# Predictions of a model fitted to DFT (not calculations)

Within ML-r2SCAN+rVV10, C6H6N4O2 (P-1) is found to have a gap slope with pressure of -66 meV/GPa.
Co2InAlO6 (Fdd2) was studied in ML-r2SCAN+U, where its gap slope with pressure equals 4 meV/GPa.